Machine-learning estimates, not calculations

LaZn(110)/SrTiO<sub>3</sub>(100) by ML-predicted r2SCAN+rVV10 (remark: this method failed a lab check: work of separation) -> W<sub>sep</sub> 2.33 J m⁻²
Fm-3m Ac(110) on Fm-3m Ca(100) by ML-predicted r2SCAN+rVV10 -> W<sub>sep</sub> 1.17 J m⁻²
V(110)/PbTi<sub>3</sub>O<sub>7</sub>(001) by ML-predicted r2SCAN+rVV10 (remark: this method failed a lab check: work of separation) -> W<sub>sep</sub> 3.11 J m⁻²
Nb<sub>2</sub>C(011)/BaBiO<sub>3</sub>(001) by ML-predicted r2SCAN+rVV10 (remark: this method failed a lab check: work of separation) -> W<sub>sep</sub> 4.09 J m⁻²
Cmcm FeAl6(100) on P42/mnm GeO2(110) by ML-predicted r2SCAN+rVV10 (remark: this method failed a lab check: work of separation) -> W<sub>sep</sub> 1.7 J m⁻²
RuB<sub>2</sub>(001)/IrSi(010) by ML-predicted r2SCAN+rVV10 -> W<sub>sep</sub> 3.64 J m⁻²
InF<sub>3</sub>(01-12)/MnF<sub>2</sub>(101) by ML-predicted r2SCAN+rVV10 -> W<sub>sep</sub> 1.27 J m⁻²
Ti<sub>3</sub>Al(0001)/Sn(100) by ML-predicted r2SCAN+rVV10 -> W<sub>sep</sub> 2.75 J m⁻²
AlP(111)A/SnSb<sub>2</sub>Te<sub>4</sub>(0001) by ML-predicted r2SCAN+rVV10 -> W<sub>sep</sub> 0.6 J m⁻²
Ni<sub>2</sub>Si(101)/Ge<sub>2</sub>As<sub>2</sub>Te<sub>5</sub>(0001) by ML-predicted r2SCAN+rVV10 (remark: this method failed a lab check: work of separation) -> W<sub>sep</sub> 1.34 J m⁻²
I4/mcm Ta2Si(112) on R-3m Sb(0001) by ML-predicted r2SCAN+rVV10 -> W<sub>sep</sub> 2.18 J m⁻²
YGe<sub>3</sub>(001)/SrAl<sub>4</sub>O<sub>7</sub>(110) by ML-predicted r2SCAN+rVV10 (remark: this method failed a lab check: work of separation) -> W<sub>sep</sub> 1.62 J m⁻²